# Surrogate-model predictions for possibly hypothetical materials (not calculations)

cubic ZnBe3Se4 (P-43m), Al_{Zn} defect by ML-r2SCAN with HSE06 band edges (remark: further charges may be stable) => (+/0) thermodynamic transition level above the valence band edge 3.41 eV
hexagonal KLiBeH4 (P6_3) by ML-hybrid DFT (HSE06) => estimated bandgap 6.00 eV
monoclinic C10Cu8Dy2N4O14S (C2/c) by ML-r2SCAN+rVV10 => effective mass of holes 6.9 m_e
trigonal WMo2Te2S4 (P3m1) by ML-r2SCAN+rVV10 => intraband plasma frequency 0.53 eV
Ba2AgAl3 (Cm) by ML-DFT (r2SCAN) => heat of formation -0.25 eV per atom
SnV on amorphous Al2O3 by ML-DFT (r2SCAN) (remark: a learned potential made the glass) => unrelaxed W_sep 0.43 J/m2
YZn(100)/Mg2V2O7(001) interface by ML-r2SCAN+rVV10 with HSE06 band edges (remark: this method failed a lab check) => Schottky barrier Φn 0.34 eV
Fm-3m SrF2(111) on R-3m RbSmS2(10-14) by ML-r2SCAN+rVV10 with HSE06 band edges (remark: 4f levels left out) => VBO (SrF2 − RbSmS2) -4.45 eV
cubic Cu3TaTe4 (P-43m), Ti_{Ta} defect by ML-r2SCAN+rVV10 with HSE06 band edges (remark: further charges may be stable) => (0/-) thermodynamic transition level above the valence band edge 0.10 eV
Au(O) alloy at 600 K by ML-DFT (r2SCAN) => grain-boundary segregation free energy ΔG_seg -0.37 eV
trigonal SrMg2As2 (P-3m1) by ML-r2SCAN+rVV10 => estimated bandgap 1.70 eV
GaAs/Al0.875Ga0.125As0.0625Sb0.9375 on In0.5Ga0.5As(110) by ML-HSE06+SOC (remark: this method failed a lab check) => CBO (Al0.875Ga0.125As0.0625Sb0.9375 − GaAs) 0.62 eV
tetragonal BaCu2S2 (I4_1/amd), (001) surface plane by ML-r2SCAN+rVV10 => E_surf 0.63 J/m2
monoclinic C2H7N4O5AsZn (P2_1/c) by ML-r2SCAN+rVV10 => average electron effective mass 1.13 m_e
tetragonal Bi8Pt (I4/mmm) by ML-DFT (r2SCAN) => intraband plasma frequency 5.87 eV
ErIr5B2 (C2/m) by ML-r2SCAN, quasi-harmonic to first order => mean linear thermal expansion coefficient at 300 K from r2SCAN 6.8 10⁻⁶/K
amorphous Ti70La13Si13W4 oxide by ML-r2SCAN+rVV10 (remark: a learned potential made the glass) => Young's modulus 102 GPa
trigonal CaPt2Se3 (P-3m1) by ML-hybrid DFT (HSE06) => estimated bandgap 1.02 eV
NaTa0.5Sb0.5O3/LaGaO3 on KTaO3(001) by an ML model of a dielectric-dependent hybrid+SOC (remark: this method failed a lab check) => CBO (LaGaO3 − NaTa0.5Sb0.5O3) 1.09 eV
tetragonal Pb2FeTaO6 (I4mm) by ML-r2SCAN+U => estimated bandgap 2.38 eV
CoAsS(010)/Cs2Se3(010) stack by ML-r2SCAN+rVV10 with HSE06 band edges => VBO (CoAsS − Cs2Se3) -0.48 eV
non-crystalline Ga12Sb19Te69 (at.%) by ML-r2SCAN+D3 (remark: a learned potential made the glass) => estimated band gap excluding tail states 0.96 eV
HfTi3C2O2 (P3m1) by ML-DFT (r2SCAN) => bulk modulus 231 GPa
F-43m InAs(110) on Pnma LaYO3(100) by ML-r2SCAN+rVV10 with HSE06 band edges => VBO (InAs − LaYO3) 2.49 eV